A fitted model's guesses for possibly hypothetical materials (not first-principles results)

ML-r2SCAN+rVV10 predicts that 44.9Lu<sub>2</sub>O<sub>3</sub>–55.1ZnO glass (mol%) (remark: a learned potential made the glass) has a modulus of elasticity of 105 GPa.